Estimated by a model fitted to DFT

formula & space group & case & method & migration barrier [eV] \\
\hline
InGaAs2 & P-4m2 & Fe_int [+3], ordered zinc-blende & ML-HSE06 & 0.84 \\